ML-DFT-r2SCAN gives Ca2Al2O5 (P21/c) an average ħω_LO of 67 meV. ML-DFT-r2SCAN gives K3GaF6 (P2_1/c, No. 14) an average ħω_LO of 37 meV. ML-DFT-r2SCAN predicts that Ge5Bi2B4O19 (Cmc2_1, No. 36) has an average ħω_LO of 59 meV. ML-DFT-r2SCAN predicts that LiV3Rh4Sb4 (P-43m, No. 215) has an average ħω_LO of 31 meV. ML-DFT-r2SCAN gives Ca4SrSn5O15 (P4/mmm, No. 123) an average ħω_LO of 58 meV. ML-DFT-r2SCAN predicts that Pb7Sb2F20 (Imm2, No. 44) has an average ħω_LO of 36 meV. ML-r²SCAN+rVV10 and r²SCAN gives CuCd2GaTe4 (I-42m, No. 121) an average ħω_LO of 21 meV. ML-DFT-r2SCAN gives SmAlWO6 (P-31c, No. 163) an average ħω_LO of 69 meV. ML-DFT-r2SCAN gives Ca3C3Se (P3m1, No. 156) an average ħω_LO of 37 meV. ML-DFT-r2SCAN predicts that Ca6N2Se3 (R-3c, No. 167) has an average ħω_LO of 41 meV. ML-DFT-r2SCAN gives Na2ZnTe2 (P2_1, No. 4) an average ħω_LO of 21 meV. ML-DFT-r2SCAN gives Sr2V2O7 (Fd-3m, No. 227) an average ħω_LO of 65 meV.